{"compound": "B0.55Zr0.45O0.77N0.63 glass", "method": "ML-r2SCAN+rVV10", "remark": "a learned potential made the glass", "Young's modulus E [GPa]": 115}
{"compound": "amorphous Ti55Ta21Te18Nb6 oxide", "method": "ML-r2SCAN+rVV10", "remark": "a learned potential made the glass", "Young's modulus E [GPa]": 91}